Estimates for ideal, clean interfaces

Within ML-estimated r²SCAN+rVV10, a Pm$\bar{3}$m ZrIr$_{3}$(111)/Pnnm FeSe$_{2}$(001) junction (remark: this method failed a lab check: work of separation) is found to have a work of separation of 2.86 J/m². Within ML-estimated r²SCAN+rVV10, a Cmmm Ta$_{5}$B$_{6}$(010)/R$\bar{3}$m Ba$_{3}$Nb$_{2}$O$_{8}$(0001) junction (remark: this method failed a lab check: work of separation) is found to have a work of separation of 0.47 J/m². Within ML-estimated r²SCAN+rVV10, a Fm$\bar{3}$m Rb$_{2}$O(111)/P$\bar{6}$2m CaAgP(10$\bar{1}$0) junction is found to have a work of separation of 1.08 J/m². Within ML-estimated r²SCAN+rVV10, the interface between In(101) and NaTaO$_{3}$(001) (remark: this method failed a lab check: a work of adhesion's change between two substrates) is found to have a work of separation of 0.55 J/m². an I4$_{1}$md TaAs(001)/Fm$\bar{3}$m BaS(100) junction was studied in ML-estimated r²SCAN+rVV10 (remark: this method failed a lab check: work of separation), where its work of separation equals 1.21 J/m². a F$\bar{4}$3m ZnSe(100)/P$\bar{3}$m1 La$_{2}$O$_{2}$S(01$\bar{1}$1) junction was studied in ML-estimated r²SCAN+rVV10, where its work of separation equals 0.81 J/m². I4/mcm Pt3Ge(101) on I-42m Ag2ZnSnS4(103) was studied in ML-estimated r²SCAN+rVV10 (remark: this method failed a lab check: work of separation), where its work of separation equals 1.56 J/m². Within ML-estimated r²SCAN+rVV10, a P6/mmm HfB$_{2}$(0001)/P4/mmm TiAl(001) junction is found to have a work of separation of 7.26 J/m². an I4$_{1}$md NbAs(001)/P6/mmm MgB$_{2}$(10$\bar{1}$1) junction was studied in ML-estimated r²SCAN+rVV10, where its work of separation equals 3.42 J/m². R-3c LaCuO3(01-12) on P-43m Cu3NbSe4(100) was studied in ML-estimated r²SCAN+rVV10 (remark: this method failed a lab check: work of separation), where its work of separation equals 1.09 J/m². a P6$_{3}$/mmc Hf(10$\bar{1}$1)/Pnma SrCaGe(001) junction was studied in ML-estimated r²SCAN+rVV10 (remark: this method failed a lab check: work of separation), where its work of separation equals 1.71 J/m². Within ML-estimated r²SCAN+rVV10, a Fm$\bar{3}$m YB$_{12}$(110)/I4/mcm Nb$_{5}$Ge$_{3}$(110) junction is found to have a work of separation of 4.9 J/m². Within ML-estimated r²SCAN+rVV10, a F$\bar{4}$3m InP(110)/Fm$\bar{3}$m NaI(100) junction is found to have a work of separation of 0.22 J/m². Within ML-estimated r²SCAN+rVV10, Fm-3m YSe(100) on P4/nmm TaMoN(001) is found to have a work of separation of 1.08 J/m². the interface between Cd(0001) and Sc$_{2}$O$_{3}$(110) was studied in ML-estimated r²SCAN+rVV10 (remark: this method failed a lab check: a work of adhesion's change between two substrates), where its work of separation equals 0.67 J/m². Within ML-estimated r²SCAN+rVV10, a Fm$\bar{3}$m Ca(111)/Fm$\bar{3}$m Pt(110) junction is found to have a work of separation of 4.17 J/m². Pm-3m Ni3Si(110) on Im-3m Ta(100) was studied in ML-estimated r²SCAN+rVV10, where its work of separation equals 5.89 J/m². a C2/m CuAl(001)/Fm$\bar{3}$m Fe$_{3}$Al(100) junction was studied in ML-estimated r²SCAN+rVV10, where its work of separation equals 3.79 J/m². a F$\bar{4}$3m BeSe(110)/P$\bar{3}$m1 Mg$_{3}$Nb$_{6}$O$_{11}$(11$\bar{2}$0) junction was studied in ML-estimated r²SCAN+rVV10, where its work of separation equals 1.01 J/m². P63/mmc Ru(0001) on I4/mcm Mo5Si3(101) was studied in ML-estimated r²SCAN+rVV10, where its work of separation equals 5.25 J/m². Within ML-estimated r²SCAN+rVV10, the interface between TiAl(101) and SrSnO$_{3}$(001) (remark: this method failed a lab check: a work of adhesion's change between two substrates) is found to have a work of separation of 3.38 J/m². a P4mm PbTiO$_{3}$(210)/F$\bar{4}$3m AlAs(110) junction was studied in ML-estimated r²SCAN+rVV10, where its work of separation equals 1.23 J/m². Within ML-estimated r²SCAN+rVV10, a P2$_{1}$/m ZrTe$_{3}$(001)/F$\bar{4}$3m BeTe(100) junction (remark: this method failed a lab check: work of separation) is found to have a work of separation of 0.41 J/m². a P6/mmm ScB$_{2}$(0001)/I4/mmm NbGa$_{3}$(112) junction was studied in ML-estimated r²SCAN+rVV10, where its work of separation equals 4.07 J/m².